Estimates from a network trained on simulations for materials that may not exist:

Calculations on silicon-tellurium-selenium glass (21 at.% Si, 53 at.% Te and 26 at.% Se) with ML-r²SCAN with HSE06's shift (remark: a learned potential made the glass; this method failed a lab check) yield an estimated optical band gap (Tauc) of 0.97 eV.
With ML-r²SCAN with HSE06's shift, we obtain for indium-germanium-arsenic-selenium glass (10 at.% In, 7 at.% Ge, 38 at.% As and 45 at.% Se) (remark: a learned potential made the glass; this method failed a lab check) an estimated optical band gap (Tauc) of 1.24 eV.
With ML-r²SCAN with HSE06's shift, we obtain for aluminum-tellurium glass (22 at.% Al and 78 at.% Te) (remark: a learned potential made the glass; this method failed a lab check) an estimated optical band gap (Tauc) of 0.80 eV.
With ML-r²SCAN with HSE06's shift, we obtain for germanium-tellurium-selenium-sulfur glass (21 at.% Ge, 31 at.% Te, 34 at.% Se and 14 at.% S) (remark: a learned potential made the glass; this method failed a lab check) an estimated optical band gap (Tauc) of 1.11 eV.
Calculations on germanium-antimony-selenium-sulfur glass (26 at.% Ge, 14 at.% Sb, 13 at.% Se and 47 at.% S) with ML-r²SCAN with HSE06's shift (remark: a learned potential made the glass; this method failed a lab check) yield an estimated optical band gap (Tauc) of 1.73 eV.
With ML-r²SCAN with HSE06's shift, we obtain for amorphous As4Se87Te9 (remark: a learned potential made the glass; this method failed a lab check) an estimated optical band gap (Tauc) of 1.24 eV.
Calculations on amorphous As41B19Te40 with ML-r²SCAN with HSE06's shift (remark: a learned potential made the glass; this method failed a lab check) yield an estimated optical band gap (Tauc) of 0.90 eV.
With ML-r²SCAN with HSE06's shift, we obtain for Ge2Te5Se3 glass (remark: a learned potential made the glass; this method failed a lab check) an estimated optical band gap (Tauc) of 0.88 eV.
Calculations on amorphous Si59Nb41 oxide with ML-r²SCAN with HSE06's shift (remark: a learned potential made the glass; this method failed a lab check) yield an estimated optical band gap (Tauc) of 4.67 eV.
With ML-r²SCAN with HSE06's shift, we obtain for amorphous Si60As16Se24 (remark: a learned potential made the glass; this method failed a lab check) an estimated optical band gap (Tauc) of 1.47 eV.
With ML-r²SCAN with HSE06's shift, we obtain for La32.3Al3.9Ti1.6Zr1.6O60.6 glass (remark: a learned potential made the glass; this method failed a lab check) an estimated optical band gap (Tauc) of 4.89 eV.
Calculations on Hf15.6Ti11.4Al7.6O65.4 glass with ML-r²SCAN with HSE06's shift (remark: a learned potential made the glass; this method failed a lab check) yield an estimated optical band gap (Tauc) of 4.28 eV.